# Output of a DFT surrogate (not first-principles results)

Ta(110) on a Ti<sub>5</sub>Si<sub>3</sub>(10−10) substrate by ML-r2SCAN+rVV10 (remark: this method failed a lab check) => W<sub>sep</sub> 4.51 J/m2
Rb2LiSiF6 (Immm) by ML-r2SCAN+U => effective mass of a hole (m*<sub>h</sub>) 7.4 m0
a-Zr<sub>0.1</sub>As<sub>0.17</sub>Te<sub>0.3</sub>Se<sub>0.43</sub> by ML-r2SCAN+rVV10 (remark: a learned potential made the glass) => formation energy -0.18 eV atom⁻¹
PtCa<sub>2</sub>O<sub>4</sub> (Pbam) by ML-r2SCAN meta-GGA => effective mass of a hole (m*<sub>h</sub>) 1.93 m0
Tb5Nb19P12 (P-62m), neutral Nb vacancy, Nb-rich by ML-r2SCAN meta-GGA => defect formation enthalpy ΔH<sub>f</sub> 1.28 eV
TiB2 on AlGaSb2(001) by ML-r2SCAN meta-GGA => energy per unit interface area 2.19 J/m2
Sc2Sr5N (R-3m) by ML-r2SCAN meta-GGA => bulk modulus 20.2 GPa
rhodium in hexagonal close-packed cobalt at 650 K by ML-r2SCAN meta-GGA => grain boundary segregation free energy -0.18 eV